Calculated results with some random noise added

4H-carborundum, germanium substituting for silicon next to magnesium substituting for silicon | approximate HSE06 | transition level above valence band (+1/0) -0.06 eV
alpha-aluminium oxide (R-3c), germanium substituting for aluminum next to titanium substituting for aluminum | approximate HSE06 (remark: some electrons of Ge_Al–Ti_Al(-3) may be the host's own) | transition level above valence band (-3/-4) 8.09 eV
HfO2 (Pca21), Al on Hf's site next to Ta on Hf's site | approximate HSE06 | transition level above valence band (0/-1) 4.68 eV
HfZrO4 (hafnium zirconate) (Pc), carbon substituting for oxygen next to strontium substituting for hafnium, an ordered alloy | approximate HSE06 | transition level above valence band (-1/-2) 3.46 eV
hexagonal gallium(III) nitride, arsenic substituting for nitrogen next to boron substituting for gallium | approximate HSE06 | transition level above valence band (+2/+1) 0.59 eV
α-quartz silicon dioxide (P3221), carbon substituting for oxygen next to interstitial copper | approximate HSE06 | transition level above valence band (0/-1) 5.62 eV
α-beryllia, oxygen-site vacancy | approximate HSE06 | transition level above valence band (+1/0) 4.58 eV
beta-trisilicon tetranitride, hafnium substituting for silicon next to a silicon-on-nitrogen antisite | approximate HSE06 (remark: Hf_Si–Si_N(+4) may not be converged; Hf_Si–Si_N(+3) may not be converged) | transition level above valence band (+4/+3) 0.98 eV
m-zirconium oxide, calcium substituting for zirconium next to an oxygen-site vacancy | approximate HSE06 | transition level above valence band (-1/-2) 5.17 eV
diamond (carbon), arsenic at a substitutional site next to nitrogen at a substitutional site | approximate HSE06 | transition level above valence band (+2/+1) 2.56 eV